Surrogate-model predictions

- trigonal Sb<sub>2</sub>Te(0001)/CaCu5-type YCo<sub>5</sub>(0001): estimated r²SCAN+rVV10 work of interfacial separation 2.23 J m⁻²
- cubic ZrMo<sub>2</sub>(100)/hexagonal Ti<sub>2</sub>AlC(0001): estimated r²SCAN+rVV10 work of interfacial separation 4.15 J m⁻²
- trigonal Sb<sub>2</sub>Te(0001)/tetragonal CuAl<sub>2</sub>(101): estimated r²SCAN+rVV10 work of interfacial separation 0.89 J m⁻²
- cubic Laves phase NdPt<sub>2</sub>(111)/tetragonal TiH<sub>2</sub>(101): estimated r²SCAN+rVV10 work of interfacial separation 2.48 J m⁻²